# Approximate values from a learned model for possibly hypothetical materials (not first-principles results)

Task: estimate the ML-r2SCAN result for Eu on BAs(001).
Answer: interface energy E_int -2.4 J m⁻²

Q: What does ML-r2SCAN+D3 give for glassy As–Sb–Se (30 at.% As, 20 at.% Sb and 50 at.% Se) (remark: a learned potential made the glass)?
A: The E_form is -0.1 eV per atom.

Q: What does ML-r2SCAN give for the (010) surface of Li2Ti3Pt6O19 (space group Cc) (from the bulk band edges)?
A: The ionization energy is 6.6 eV.

Q: What does ML-r2SCAN+rVV10 give for amorphous Y85Ge15 oxide (remark: a learned potential made the glass)?
A: The E_form is -3.5 eV per atom.